Calculated results with some random noise added

{"compound": "monoclinic zirconium oxide", "space_group": "P2_1/c", "system": "Mg–Y complex (Mg(Zr)–Y(Zr))", "method": "approximate DFT-HSE06", "remark": "the host may rearrange around Mg_Zr(+1)", "binding energy (positive if they attract) (Mg_Zr(+1) + Y_Zr(-1) → Mg_Zr–Y_Zr(0)) [eV]": 0.5}
{"compound": "tetragonal strontium titanium oxide", "space_group": "I4/mcm", "system": "Mg–Mg complex (Mg(Ti)–Mg(Ti))", "method": "approximate DFT-HSE06", "remark": "sensitive to the host's soft mode; the perfect host can distort, which the reference lacks; the host may rearrange around Mg_Ti–Mg_Ti(-2)", "transition level below conduction band (-2/-4) [eV]": 2.49}
{"compound": "3C-carborundum", "system": "Al–B complex (Al(Si)–B(Si))", "method": "approximate DFT-HSE06", "binding energy (positive if they attract) (Fermi level at mid-gap) [eV]": -0.48}
{"compound": "m-hafnium dioxide", "system": "Sr–Cu complex (Sr(Hf)–Cu(i))", "method": "approximate DFT-HSE06", "binding energy (positive if they attract) (Sr_Hf(-1) + Cu_i(+2) → Sr_Hf–Cu_i(+1)) [eV]": 0.86}